Surrogate-model predictions

surrogate HSE06 hybrid DFT run on baddeleyite-type HfO2, O vacancy adjacent to interstitial vanadium (remark: shallow levels aren't counted) finished: transition level ε(+3/+2) measured from the VBM = 3.12 eV
ML-HSE06 run on cubic In2O3, complex of one Ti atom in place of a host In atom and substitutional Ca on the In site at nearest-neighbour separation (remark: shallow levels aren't counted) finished: thermodynamic +1/0 level above the valence band = 0.37 eV